Task: estimate the ML-HSE06 hybrid DFT result for the (031) surface plane of LaLi6As3 (Pnma) (from the bulk band edges).
Answer: ionization potential 3.7 eV

Q: What does ML-r2SCAN+rVV10 give for the (001) surface plane of C8H20Br2N2 (P2_1/c) (from the bulk band edges)?
A: The ionization potential is 6.2 eV.

Task: estimate the ML-HSE06 hybrid DFT result for the (001) surface of SrNi2(VO4)2 (P-1) (from the bulk band edges).
Answer: ionization potential 6.2 eV

Task: estimate the ML-HSE06 hybrid DFT result for the (120) surface of Na2YNpO6 (P21/c) (from the bulk band edges).
Answer: ionization potential 7.1 eV

Task: estimate the ML-HSE06 hybrid DFT result for the (010) surface plane of TeSe2 (Pbca) (from the bulk band edges).
Answer: ionization potential 5.3 eV

Q: What does ML-HSE06 hybrid DFT give for the (010) surface plane of Rb2O3 (Fdd2) (from the bulk band edges)?
A: The ionization potential is 3.9 eV.

Task: estimate the ML-HSE06 hybrid DFT result for the (101) surface plane of NaSrTeF (P4/nmm) (from the bulk band edges).
Answer: ionization potential 4.3 eV

Q: What does ML-r2SCAN+rVV10 give for the (0001) surface of Li2UBr6 (P-31c) (from the bulk band edges)?
A: The ionization potential is 6.8 eV.